Rough figures, taken from calculations and perturbed at random

A vacancy of Hf next to a vacancy of O in monoclinic HfO2 (space group P21/c) was studied in approximate hybrid DFT (HSE06) (remark: the host may rearrange around v_Hf–v_O(+1); the host may rearrange around v_Hf–v_O(0)), where its (+/0) charge transition level above the VBM equals 1.69 eV.

Within approximate hybrid DFT (HSE06), an As atom occupying a Si lattice site paired with a Ge atom occupying a Si lattice site in alpha-quartz silicon(IV) oxide is found to have a complex binding energy (> 0 is attractive) for EF at the CBM of -0.58 eV.

A Ga atom occupying an Al lattice site paired with a Zn atom occupying an Al lattice site in alpha-aluminum(III) oxide was studied in approximate hybrid DFT (HSE06) (remark: some electrons of Ga_Al–Zn_Al(-3) may be the host's own; some electrons of Ga_Al(-2) may be the host's own), where its complex binding energy (> 0 is attractive) for Ga_Al (q = -2) + Zn_Al (q = -1) → (Ga_Al–Zn_Al) (q = -3) equals -0.44 eV.

Within approximate hybrid DFT (HSE06), a N atom occupying an O lattice site paired with an Y atom occupying a Zr lattice site in monoclinic zirconium(IV) oxide (space group P2₁/c) is found to have a (+/2−) charge transition level above the VBM of 1.51 eV.